Task: estimate the ML-r2SCAN result for the Ti-W-In compound Ti5WIn2 (#139).
Answer: plasma energy ħω_p 2.37 eV

Task: estimate the ML-r2SCAN result for C16H6CoN10 (#14).
Answer: hole effective mass 11.6 mₑ

Task: estimate the ML-r²SCAN+rVV10 with HSE06 band edges result for the Cu3Au (111)/HfO2 (−111) (baddeleyite structure) interface.
Answer: n-type Schottky barrier 2.10 eV

Task: estimate the ML-r2SCAN result for thallium in silver at 600 K.
Answer: intergranular segregation free energy -0.24 eV

Q: What does ML-r²SCAN+rVV10 with HSE06 band edges give for O on As's site in CuGa3As2Te2 (P-4m2) (in the growth that favours it most) (remark: further charges may be stable)?
A: The formation energy with the Fermi level at midgap is 2.65 eV.

Q: What does ML-r2SCAN give for the strontium platinum silicide SrPtSi3 (#107)?
A: The electrical resistivity at 300 K is 21.8 μΩ cm.

Q: What does ML-r2SCAN give for the (20-3) surface of Cs4KRbH6 (C2/c)?
A: The IP is 3.28 eV.

Task: estimate the ML-r2SCAN result for the lanthanum silver silicide La2Ag3Si6 (#63).
Answer: heat of formation -0.38 eV/atom